Estimated by a model fitted to DFT

formula & symmetry & case & theory & remark & result \\
\hline
monoclinic HfO$_2$ & - & carbon atom occupying an oxygen lattice site next to a sodium atom occupying a hafnium lattice site & ML-HSE06 hybrid DFT & - & pair binding energy (> 0 is attractive) for C$_{\mathrm{O}}$ (q = +1) + Na$_{\mathrm{Hf}}$ (q = -3) -> (C$_{\mathrm{O}}$–Na$_{\mathrm{Hf}}$) (q = -2) 1.56 eV \\
SiC & F-43m & As migration by the interstitial mechanism, 3C, charge 0 & ML-estimated r2SCAN meta-GGA & - & migration barrier 1.66 eV \\
monoclinic ZrO$_2$ & - & rhenium atom occupying a zirconium lattice site next to an antimony atom occupying a zirconium lattice site & ML-predicted HSE06 hybrid DFT & shallow levels aren't counted & E(3+/2+) - E$_{VBM}$ 2.61 eV \\
beta-Ga$_2$O$_3$ & C2/m, #12 & aluminum atom occupying a gallium lattice site next to a sodium interstitial & estimated HSE06 hybrid DFT & - & pair binding energy (> 0 is attractive) for Fermi level in the middle of the gap 0.03 eV \\
β-Si3N4 & P63/m & B on Si's site next to Y on Si's site & ML-estimated HSE06 hybrid DFT & shallow levels aren't counted & E(1+/0) - E$_{VBM}$ 0.16 eV \\
wurtzite AlN & P6$_3$mc, #186 & manganese atom occupying an aluminum lattice site next to a sulfur atom occupying a nitrogen lattice site & estimated HSE06 hybrid DFT & - & pair binding energy (> 0 is attractive) for Fermi level at the conduction band minimum 0.92 eV \\
cubic ZnSe & - & scandium atom occupying a zinc lattice site next to a silicon atom occupying a zinc lattice site & ML-predicted HSE06 hybrid DFT & - & pair binding energy (> 0 is attractive) for Sc$_{\mathrm{Zn}}$ (q = +1) + Si$_{\mathrm{Zn}}$ (q = 0) -> (Sc$_{\mathrm{Zn}}$–Si$_{\mathrm{Zn}}$) (q = +1) 0.29 eV \\
wurtzite GaN & - & tungsten atom occupying a gallium lattice site next to an yttrium atom occupying a gallium lattice site & ML-estimated HSE06 hybrid DFT & shallow levels aren't counted & E(3+/2+) - E$_{VBM}$ 1.22 eV \\
zincite (ZnO) & - & scandium atom occupying a zinc lattice site next to a sodium interstitial & ML-estimated HSE06 hybrid DFT & - & pair binding energy (> 0 is attractive) for Fermi level at the conduction band minimum -0.48 eV \\
bixbyite In$_2$O$_3$ & - & bromine interstitial migration, +3 charge state & surrogate r2SCAN meta-GGA & - & migration barrier 1.47 eV \\
low quartz (SiO$_2$) & - & copper atom occupying a silicon lattice site next to a sodium interstitial & ML-predicted HSE06 hybrid DFT & - & pair binding energy (> 0 is attractive) for Cu$_{\mathrm{Si}}$ (q = -2) + Na$_{\mathrm{i}}$ (q = +1) -> (Cu$_{\mathrm{Si}}$–Na$_{\mathrm{i}}$) (q = -1) 2.92 eV \\
sapphire (Al$_2$O$_3$) & - & vacancy on the aluminum sublattice next to a native oxygen interstitial & surrogate HSE06 hybrid DFT & shallow levels aren't counted & E(2−/3−) - E$_{VBM}$ 2.96 eV \\